# Machine-learning estimates for materials that may not exist

When the NaSbO3/LaGaO3 interface on PbTiO3(001) is calculated with an ML model of a dielectric-dependent hybrid+SOC (remark: this method failed a lab check), the conduction band discontinuity ΔE_c (positive if higher in LaGaO3) is 3.1 eV. We ran an ML model of a dielectric-dependent hybrid+SOC on the La0.5Y0.5LuO3/Sr0.5Pb0.5ZrO3 interface on SrTiO3(001) (remark: this method failed a lab check) and found that its conduction band discontinuity ΔE_c (positive if higher in Sr0.5Pb0.5ZrO3) is -2.1 eV. When the β-(Al0.375Ga0.625)2O3/β-Al0.5In0.25Ga1.25O3 interface on β-Al1.25In0.5Ga0.25O3(−201) is calculated with an ML model of a dielectric-dependent hybrid+SOC (remark: this method failed a lab check), the conduction band discontinuity ΔE_c (positive if higher in β-Al0.5In0.25Ga1.25O3) is -0.3 eV. When the β-AlGaO3/β-(In0.125Ga0.875)2O3 interface on β-In0.25Ga1.75O3(010) is calculated with an ML model of a dielectric-dependent hybrid+SOC (remark: this method failed a lab check), the conduction band discontinuity ΔE_c (positive if higher in β-In0.25Ga1.75O3) is -1.2 eV.